Properties predicted by machine learning for materials that may not exist:

| Formula | Space group | Functional | Remark | Minimum lattice thermal conductivity [W/(m K)] |
|---|---|---|---|---|
| AsFeGePd | P6̄2m | ML-DFT-r2SCAN | probably metallic, and in good metals electrons carry most of the heat | 0.85 |
| AsO₆TaZn | P3̄1c | ML-DFT-r2SCAN | - | 1.32 |
| AlPd₃Sr₂ | P6₃/mmc | ML-DFT-r2SCAN | probably metallic, and in good metals electrons carry most of the heat | 0.577 |
| Ga₃InLa₂Zn₄ | P4̄m2 | ML-DFT-r2SCAN | probably metallic, and in good metals electrons carry most of the heat | 0.716 |
| Ir₂Ni₆Zr₃ | Im3̄m | ML-DFT-r2SCAN | probably metallic, and in good metals electrons carry most of the heat | 1.05 |
| Ag₂AuBa₃Ca₄Ga₂ | P31m | ML-DFT-r2SCAN | probably metallic, and in good metals electrons carry most of the heat | 0.311 |
| Au₅S₇Si₂ | Cc | ML-DFT-r2SCAN | probably metallic, and in good metals electrons carry most of the heat | 0.383 |
| Co3IrPd9Rh3 | R3m | ML-DFT-r2SCAN | probably metallic, and in good metals electrons carry most of the heat | 0.97 |
| Pt₂SbZn₄ | I4₁/a | ML-DFT-r2SCAN | probably metallic, and in good metals electrons carry most of the heat | 0.640 |
| SrCu3Ni4Te12 | Im-3 | ML-r2SCAN+U | probably metallic, and in good metals electrons carry most of the heat | 0.518 |
| F₆KNaTe | P312 | ML-DFT-r2SCAN | - | 0.575 |
| Ge₄HfPt₆ | P6̄m2 | ML-DFT-r2SCAN | probably metallic, and in good metals electrons carry most of the heat | 0.620 |
| BiO₆₄Sc₁₅Ta₁₆ | C2 | ML-DFT-r2SCAN | - | 1.46 |
| HfY2Fe3 | P4/mmm | ML-DFT-r2SCAN | probably metallic, and in good metals electrons carry most of the heat | 0.623 |
| La₂S₄SrY | P2/m | ML-DFT-r2SCAN | probably metallic, and in good metals electrons carry most of the heat | 0.745 |
| CsScCdTe3 | Cmcm | ML-r2SCAN+rVV10 | - | 0.326 |